Estimated by a model fitted to DFT

{"compound": "m-HfO2", "system": "B_Hf-V_O complex", "method": "surrogate hybrid DFT (HSE06)", "binding energy for (B_Hf–V_O)⁰ formed from B_Hf¹⁻ + V_O¹⁺ (positive = bound) [eV]": 1.13}
{"compound": "β-Ga2O3", "space_group": "#12", "system": "K_i-O_i complex", "method": "estimated hybrid DFT (HSE06)", "binding energy for (K_i–O_i)¹⁺ formed from K_i¹⁺ + O_i⁰ (positive = bound) [eV]": 0.34}
{"compound": "GaN", "system": "V_Ga-Cl_i complex", "method": "ML-hybrid DFT (HSE06)", "binding energy for neutral defects (positive = bound) [eV]": 4.53}
{"compound": "diamond (C)", "system": "Cl_C-C_i complex", "method": "ML-estimated hybrid DFT (HSE06)", "binding energy for Fermi energy at mid-gap (positive = bound) [eV]": 5.91}
{"compound": "theta-Al2O3", "system": "As_O-N_i complex", "method": "estimated hybrid DFT (HSE06)", "binding energy for (As_O–N_i)²⁺ formed from As_O¹⁺ + N_i¹⁺ (positive = bound) [eV]": 1.66}
{"compound": "GaAs", "system": "Cd_Ga-P_As complex", "method": "ML-predicted hybrid DFT (HSE06)", "binding energy for Fermi energy at the conduction band edge (positive = bound) [eV]": 0.13}
{"compound": "Si", "system": "V_Si-Ni_i complex", "method": "ML-predicted hybrid DFT (HSE06)", "binding energy for (V_Si–Ni_i)¹⁻ formed from V_Si¹⁻ + Ni_i⁰ (positive = bound) [eV]": 1.48}
{"compound": "ordered Hf0.5Zr0.5O2", "space_group": "#7", "system": "Y_Hf-Zn_Zr complex, ordered alloy", "method": "ML-predicted hybrid DFT (HSE06)", "binding energy for (Y_Hf–Zn_Zr)¹⁻ formed from Y_Hf¹⁻ + Zn_Zr⁰ (positive = bound) [eV]": 0.59}